# Values estimated by a neural network for materials that may not exist (not simulated directly)

| compound | space group | case | functional | ionization potential (IP) [eV] |
|---|---|---|---|---|
| Hf3Ta2Sn2Pb3O20 | Cc | (010) surface, from the bulk band edges | ML-HSE06 | 7.31 |